About these data: all values are estimated by a machine-learned model of the named method and are neither calculated nor measured. Some random noise has been added.

If you need the segregation energy (best interface site versus semiconductor bulk, negative values favour pile-up) for an interstitial F atom at the Si(100) face beneath a layer of NiZn (remark: an idealized interface), ML-predicted DFT-r2SCAN gives about -1.72 eV.
The ML-predicted DFT-r2SCAN result for the segregation energy (negative when the best interface site is more stable than a site inside the semiconductor) of one B atom in place of a host Ge atom at the junction of ZrSi2 (C49) and Ge(110) (remark: an idealized interface) is -0.43 eV.
In this work, the interfacial dopant segregation energy for interstitial vanadium located at the Ge(100)/Pt3Si boundary (remark: an idealized interface) at the ML-predicted DFT-r2SCAN level is -3.00 eV.
For a system consisting of the Pd_Ti–V_Ti complex in rutile TiO2, the ML-predicted DFT-HSE06 pair binding energy for neutral defects (isolated defects minus complex) is 0.28 eV.
The entry for an interface holding Mg impurities at 8.3e14 cm⁻² between In(101) and VC(110) (remark: not checked against measurements) records the ML-predicted DFT-r2SCAN interfacial work of separation (both surfaces relaxed, impurity retained by the one that binds it more strongly) as 1.3 J m⁻².
Based on ML-predicted DFT-r2SCAN, the interface segregation energy (referenced to the dopant inside the semiconductor, negative if the best interface site attracts it) for Al on SiGe(100) with Bi occupying one Si site at the interface (remark: an idealized interface) is estimated at about -1.0 eV.
